Learned estimates of DFT results:

| formula | space group | theory | predicted bandgap [eV] |
|---|---|---|---|
| K3Rb3Se2SO12 | P63mc | ML-r2SCAN+rVV10 | 4.3 |
| ScMgAl2 | P3m1 | ML-r²SCAN | 0.0 |
| HMgPSe4 | I-4 | ML-r2SCAN+rVV10 | 2.2 |
| Hg2WO6 | P42/mnm | ML-TASK | 0.7 |